Estimates for ideal, clean interfaces

At the surrogate r2SCAN+rVV10 level, YB2 (11-20) [P6/mmm]/Ca (110) [Fm-3m] shows an ideal work of separation (W_sep) of 2.18 J/m².